Estimated by a model fitted to DFT

The Sb–Co complex ($\mathrm{Sb_{Ga}}$–$\mathrm{Co_{i}}$) in GaN was studied in surrogate hybrid DFT (HSE06), where its binding energy for neutral pair from neutral constituents (isolated defects minus complex) equals -0.26 eV.
The Mg–Be complex ($\mathrm{Mg_{Al}}$–$\mathrm{Be_{i}}$) in AlN was studied in ML-hybrid DFT (HSE06) (remark: shallow levels aren't counted), where its (+/-) transition level above the valence band equals 4.51 eV.
The Ga–P complex ($\mathrm{Ga_{P}}$–$\mathrm{P_{In}}$) in InP was studied in ML-hybrid DFT (HSE06), where its binding energy for $\mathrm{Ga_{P}}^{-}$ + $\mathrm{P_{In}}^{2+}$ -> ($\mathrm{Ga_{P}}$-$\mathrm{P_{In}}$)$^{+}$ (isolated defects minus complex) equals 1.73 eV.
The Mg–O complex ($\mathrm{Mg_{Zr}}$–$\mathrm{O_{i}}$) in monoclinic ZrO$_2$ in P2$_1$/c, no. 14 was studied in ML-predicted hybrid DFT (HSE06) (remark: shallow levels aren't counted), where its (+/0) donor level above the valence band equals 1 eV.
The Lu–Li complex ($\mathrm{Lu_{Hf}}$–$\mathrm{Li_{i}}$) in HfO$_2$ in Pca2$_1$, no. 29 was studied in ML-hybrid DFT (HSE06), where its binding energy for $\mathrm{Lu_{Hf}}^{-}$ + $\mathrm{Li_{i}}^{-}$ -> ($\mathrm{Lu_{Hf}}$-$\mathrm{Li_{i}}$)$^{2-}$ (isolated defects minus complex) equals 0.11 eV.
Hf on Si's site next to interstitial H in Si2N2O in Cmc21 was studied in ML-hybrid DFT (HSE06), where its binding energy for $\mathrm{Hf_{Si}}^{2-}$ + $\mathrm{H_{i}}^{-}$ -> ($\mathrm{Hf_{Si}}$-$\mathrm{H_{i}}$)$^{3-}$ (isolated defects minus complex) equals -0.4 eV.
Within estimated hybrid DFT (HSE06), Al on Si's site next to interstitial Be in 3C-SiC in F-43m is found to have a binding energy for $\mathrm{Al_{Si}}^{-}$ + $\mathrm{Be_{i}}^{2+}$ -> ($\mathrm{Al_{Si}}$-$\mathrm{Be_{i}}$)$^{+}$ (isolated defects minus complex) of 1.61 eV.
Ti on Sn's site next to Zn on Sn's site in rutile SnO2 in P42/mnm was studied in ML-estimated hybrid DFT (HSE06) (remark: shallow levels aren't counted), where its (-/2-) double acceptor level above the valence band equals 1.53 eV.
Within ML-estimated hybrid DFT (HSE06), the Mo–Sn complex ($\mathrm{Mo_{Al}}$–$\mathrm{Sn_{Al}}$) in α-Al$_2$O$_3$ is found to have a binding energy for $\mathrm{Mo_{Al}}^{3+}$ + $\mathrm{Sn_{Al}}^{+}$ -> ($\mathrm{Mo_{Al}}$-$\mathrm{Sn_{Al}}$)$^{4+}$ (isolated defects minus complex) of -1.42 eV.
Within estimated hybrid DFT (HSE06), the As–Ca complex ($\mathrm{As_{O}}$–$\mathrm{Ca_{Zn}}$) in ZnO is found to have a binding energy for $\mathrm{As_{O}}^{3+}$ + $\mathrm{Ca_{Zn}}^{0}$ -> ($\mathrm{As_{O}}$-$\mathrm{Ca_{Zn}}$)$^{3+}$ (isolated defects minus complex) of 0.54 eV.
The Ga–P complex ($\mathrm{Ga_{In}}$–$\mathrm{P_{O}}$) in InGaZnO$_4$ in P2/m, no. 10 (compositionally ordered alloy) was studied in ML-hybrid DFT (HSE06) (remark: shallow levels aren't counted), where its (3+/+) transition level above the valence band equals 1.59 eV.
Within ML-hybrid DFT (HSE06), the C–Cl complex ($\mathrm{C_{O}}$–$\mathrm{Cl_{O}}$) in bixbyite In$_2$O$_3$ is found to have a binding energy for $\mathrm{C_{O}}^{2+}$ + $\mathrm{Cl_{O}}^{+}$ -> ($\mathrm{C_{O}}$-$\mathrm{Cl_{O}}$)$^{3+}$ (isolated defects minus complex) of -0.37 eV.
The N–Ni complex ($\mathrm{N_{i}}$–$\mathrm{Ni_{i}}$) in Si was studied in estimated hybrid DFT (HSE06), where its binding energy for $\mathrm{N_{i}}^{+}$ + $\mathrm{Ni_{i}}^{0}$ -> ($\mathrm{N_{i}}$-$\mathrm{Ni_{i}}$)$^{+}$ (isolated defects minus complex) equals 0.76 eV.
Within ML-estimated hybrid DFT (HSE06), F on S's site next to interstitial vanadium (V, which isn't a vacancy) in 2H-MoS2 in P63/mmc is found to have a binding energy for $\mathrm{F_{S}}^{0}$ + $\mathrm{vanadium_{i}}^{+}$ -> ($\mathrm{F_{S}}$-$\mathrm{vanadium_{i}}$)$^{+}$ (isolated defects minus complex) of 0.93 eV.
Within ML-estimated DFT (r2SCAN), Sn migration by the vacancy mechanism in ZnS in F-43m (zinc-blende, on Zn's site, paired with a vacancy of Zn, charge 0) is found to have a migration barrier of 1.79 eV.
The C–Ge complex ($\mathrm{C_{Ga}}$–$\mathrm{Ge_{Ga}}$) in β-Ga$_2$O$_3$ in C2/m, no. 12 was studied in surrogate hybrid DFT (HSE06), where its binding energy for $\mathrm{C_{Ga}}^{+}$ + $\mathrm{Ge_{Ga}}^{+}$ + 2 e⁻ -> ($\mathrm{C_{Ga}}$-$\mathrm{Ge_{Ga}}$)$^{0}$ (isolated defects minus complex) equals 0.46 eV.
Within estimated hybrid DFT (HSE06), Si on N's site next to interstitial Cl in BN in F-43m (remark: shallow levels aren't counted) is found to have a (+/0) donor level above the valence band of 1.51 eV.
Within ML-hybrid DFT (HSE06), the Mn–Ti complex ($\mathrm{Mn_{i}}$–$\mathrm{Ti_{i}}$) in antiferrodistortive SrTiO$_3$ (remark: shallow levels aren't counted) is found to have a (6+/5+) transition level below the conduction band of 1.55 eV.
Within surrogate hybrid DFT (HSE06), the Na–H complex ($\mathrm{Na_{Ge}}$–$\mathrm{H_{i}}$) in alpha-quartz GeO$_2$ is found to have a binding energy for $\mathrm{Na_{Ge}}^{-}$ + $\mathrm{H_{i}}^{+}$ -> ($\mathrm{Na_{Ge}}$-$\mathrm{H_{i}}$)$^{0}$ (isolated defects minus complex) of 2.29 eV.
Within ML-hybrid DFT (HSE06), the Al–Nb complex ($\mathrm{Al_{Ca}}$–$\mathrm{Nb_{Ca}}$) in fluorite CaF$_2$ is found to have a binding energy for $\mathrm{Al_{Ca}}^{0}$ + $\mathrm{Nb_{Ca}}^{-}$ -> ($\mathrm{Al_{Ca}}$-$\mathrm{Nb_{Ca}}$)$^{-}$ (isolated defects minus complex) of 1.14 eV.